# Values estimated by a neural network for possibly hypothetical materials

ML-r²SCAN run on Ga2MgS3Y3 in Amm2 finished: ρ × λ (best axis) = 17.8 ×10⁻¹⁶ Ω m²
ML-r²SCAN run on Nb12IrSi3 in Pmmm finished: ρ × λ (best axis) = 16.9 ×10⁻¹⁶ Ω m²
ML-r²SCAN run on intermetallic BaPtIn3 in I4mm finished: ρ × λ (best axis) = 13.9 ×10⁻¹⁶ Ω m²
ML-r²SCAN+rVV10 run on MgIn3Bi2 in P42/mcm finished: ρ × λ (best axis) = 15.5 ×10⁻¹⁶ Ω m²
ML-r²SCAN run on intermetallic CaCoIn4 in Pmma finished: ρ × λ (best axis) = 23.1 ×10⁻¹⁶ Ω m²
ML-r²SCAN run on Ca2MgPtAl3Pd2 in Amm2 finished: ρ × λ (best axis) = 12.5 ×10⁻¹⁶ Ω m²
ML-r²SCAN run on AlNb2Sn2 in P-1 finished: ρ × λ (best axis) = 25.6 ×10⁻¹⁶ Ω m²
ML-r²SCAN run on Sr6RuGa2 in P-62m finished: ρ × λ (best axis) = 30.4 ×10⁻¹⁶ Ω m²